Within ML-r2SCAN, ordered Na$_{0.875}$Li$_{0.125}$Si (Pa$\bar{3}$, cubic) is found to have an effective hole mass of 2.52 m₀.
Within ML-r²SCAN with HSE06 band edges, antisite magnesium on the indium sublattice in Mg$_2$InSbN$_4$ (Pmn2$_1$, orthorhombic) (remark: further charges may be stable) is found to have a (−/0) charge transition level above the VBM of 0.61 eV.
Within ML-r²SCAN+rVV10, P4/nmm Bi$_2$OS$_2$(001)/Fm$\bar{3}$m Be$_2$C(111) (remark: this method failed a lab check) is found to have a work of separation per unit area of 0.55 J m-2.
SrHfO3/Ba0.5Pb0.5HfO3 on YLuO3(001) was studied in an ML model of a dielectric-dependent hybrid with spin–orbit coupling (remark: this method failed a lab check), where its conduction band step from SrHfO$_3$ to Ba$_{0.5}$Pb$_{0.5}$HfO$_3$ equals -1.39 eV.
Within ML-r2SCAN, Hf$_5$Sn$_3$ in contact with Ge(001) is found to have an interfacial energy of 0.16 J m-2.
the Cu host with Rh solute at T = 700 K was studied in ML-r2SCAN, where its free energy of grain boundary segregation equals -0.13 eV.
Within ML-DD-RSH-CAM, Hf on La's site in In3LaN4 (P-43m) (remark: further charges may be stable) is found to have a (−/0) charge transition level above the VBM of 1.99 eV.
Within ML-r2SCAN, Cr$_4$AlB$_6$ MAB phase is found to have a B$_0$ of 242 GPa.
Within ML-r²SCAN+rVV10 with HSE06 band edges, Y on Gd's site in Gd2OS2 (P4/nmm) (in the growth that favours it most) (remark: further charges may be stable) is found to have a ΔH$_f$ (E$_F$ = E$_{VBM}$ + E$_g$/2) of 0.10 eV.
Within ML-r²SCAN+rVV10 with HSE06 band edges, monolayer ZrSe2 on AuAl2(111) (remark: this method failed a lab check) is found to have an n-type Schottky barrier height of 0.25 eV.
Within ML-r²SCANh, Sr12Hf5TiCd12O36 (P-3) (remark: without LO-TO splitting) is found to have a highest optical phonon frequency at Γ of 711 cm⁻¹.
Within ML-r2SCAN, Zr$_3$Nb on an amorphous SiO$_2$ substrate (remark: a learned potential made the glass; this method failed a lab check) is found to have a gate electrode EWF of 3.68 eV.
Sc$_5$Sn$_3$ in contact with β-Ga$_2$O$_3$(100) was studied in ML-r2SCAN, where its interfacial energy equals -4.30 J m-2.
Within ML-HSE06 with spin–orbit coupling, GaP/AlSb on In0.875Al0.125As(001) (remark: this method failed a lab check) is found to have a conduction band step from GaP to AlSb of 0.93 eV.
Ag(111) on NiSi$_2$(111) was studied in ML-r²SCAN+rVV10 (remark: this method failed a lab check), where its interface separation energy equals 2.01 J m-2.
Within ML-r²SCAN+rVV10, Fe$_5$Co$_2$Ru$_5$ (P1, triclinic) is found to have a shear modulus of 104 GPa.
Within ML-r2SCAN, FeCo$_2$Ga$_9$ (P6/mmm, hexagonal) is found to have a ħω_p of 2.66 eV.
LiBaCdInSe$_4$ (C2/c, monoclinic) was studied in ML-r2SCAN, where its static dielectric constant κ equals 12.8.
A dilute Hf solute in Zr (P6$_3$/mmc, hexagonal) was studied in ML-r2SCAN, where its solution enthalpy referenced to the pure solute element equals 0.12 eV.
Within ML-r2SCAN, the (211) face of PrOs$_2$B$_2$ (I4/mmm, tetragonal) is found to have a vacuum work function of 3.84 eV.
V(110) on Zr-terminated SrZrO$_3$(101) was studied in ML-r²SCAN+rVV10 with HSE06 band edges, where its n-type Schottky barrier height equals 1.25 eV.
The (10-10) surface of Y3RhPd2Sn3 (P-62m) was studied in ML-r2SCAN, where its vacuum work function equals 3.58 eV.
Na4In12Ga3PdPb4 (Pmma) was studied in ML-r2SCAN, where its formation energy per atom equals -0.15 eV per atom.
Within ML-HSE06, CsCuYSe3 (Cmcm) is found to have a formation energy per atom of -1.38 eV per atom.